The following values are all machine-learning estimates of the named functional's results, rather than calculations or measurements. Some random noise has been added.

For a system consisting of the Bi3AlV cluster in diamond cubic Si (Fd-3m), the estimated DFT-HSE06 vacancy-dopant cluster binding energy (amount by which the neutral cluster lies below all its isolated neutral parts) is about 6.5 eV.
For a vacancy whose nearest neighbours include one Zn and three Te in diamond cubic Si (Fd-3m), estimated DFT-HSE06 gives the overall cluster binding energy (all species neutral, positive when more stable than the fully separated parts) as 10.44 eV.
Checked the estimated DFT-HSE06 E_bind (positive = bound) for neutral defects for a pair made of palladium incorporated on the silicon sublattice and sodium incorporated on the germanium sublattice in zinc-blende GeSi (F-43m, ordered arrangement of the alloy atoms) and got 2.0 eV.
Property: total binding energy (neutral cluster relative to all its separate neutral parts, positive if bound); system: a vacancy decorated with one Bi and three Si on adjacent substitutional sites in diamond-cubic Ge; estimated DFT-HSE06 value: about 2.4 eV.
For a substitutional Hf dopant adjacent to the F interstitial (Hf_{Ge}–F_{i}) in diamond-cubic Ge, the E_b for neutral pair from neutral constituents (energy cost of separating the pair) at the estimated DFT-HSE06 level of theory is about 2.30 eV.
Next is In on Si's site next to interstitial Li in diamond cubic Si (Fd-3m), where estimated DFT-HSE06 puts the binding energy (positive if they attract) (between neutral defects) at 2.01 eV.
